β-Ga1.5Al0.5O3/β-In0.25Lu0.75GaO3 heterojunction, (010) orientation, at the in-plane lattice constant of β-Al0.25In0.5Ga1.25O3 / an ML model of a dielectric-dependent hybrid + spin-orbit coupling (remark: this method failed a lab check) / E_v(β-Al0.5Ga1.5O3) - E_v(β-Lu0.75In0.25GaO3): -0.1 eV
amorphous Ga–Sb–Te–S (24 at.% Ga, 19 at.% Sb, 10 at.% Te and 47 at.% S) / ML-hybrid DFT (HSE06) (remark: a learned potential made the glass) / predicted band gap excluding tail states: 2.1 eV
N in Cu at 850 K / ML-DFT (r2SCAN) / GB segregation free energy: -0.6 eV
Gd2GaN3 (Immm) / ML-hybrid DFT (HSE06) / predicted electronic band gap: 0.7 eV